Estimates, from a fitted model

For each compound: ML-estimated polycrystalline shear modulus [GPa]; ML-estimated thermal conductivity [W/m·K]; ML-estimated melting point [K]; ML-estimated enthalpy of formation from the elements [eV/atom]
Ti₃SiGe₂: 90 7.6 1900 -0.72
NbVCl: 38 8.2 1600 -0.78
CaNa₄P₂: 22 2.38 1100 -0.69
Ti₀.₄Ni₀.₆B₁.₉₇ (P6/mmm): 160 35.0 2000 -0.54
Rh₁.₇Se₀.₃O₃: 70 8.1 1500 -0.96
MoNTi (Im3̄m): 150 30.5 2400 -1.09
CeVSe₄: 19 1.17 1300 -1.27
Si₂Mg₂P₃As: 34 10.6 1600 -0.52
SiCu3 (Imma): 61 84 1200 -0.09
Cs₅Sb₄F₁₇: 8 0.69 660 -2.69
TaO₄: 38 4.40 1000 -2.03
ZrFeW: 70 15.4 2100 -0.15
In₂(CoSi)₃: 75 36.4 1300 -0.25
LuMn: 37 13.9 1500 -0.09
As₀.₉₃Sb₀.₀₇: 29 2.52 820 0.00
Nb0.7Ti0.3C0.964: 210 42.0 3500 -0.83
FeCoPt: 73 57 1600 -0.18
Gd₃GaO: 48 6.9 1800 -1.53
ErN0.1As0.9: 59 2.92 2600 -1.56
Ca₂Er₄Co₂Ge₅: 52 1.83 1600 -0.79
CaCoBr₅: 7.6 0.84 670 -1.31
Cd0.97Ba0.03F2: 31 3.15 1300 -2.49
ScV₂: 26 14.7 1600 -0.02
BaMn(NO₃)₂: 15 1.58 870 -1.35
Cu₂Ga₀.₂Ge₀.₈Se₃: 23 1.66 1000 -0.33
Si0.9Ge0.1O2 (P42/mnm): 210 35.4 1600 -2.95
Ni2C (Pbcn): 71 25.4 1400 0.06
SmNiZn: 29 15.5 1100 -0.39
HfSe2N2: 27 5.0 1200 -0.74
Sb₃O₄Br: 18 1.50 900 -1.36
RbOsCl₅: 6.0 0.97 540 -1.10
Y₂ZnFe₃Cu₄: 40 13.8 1100 -0.15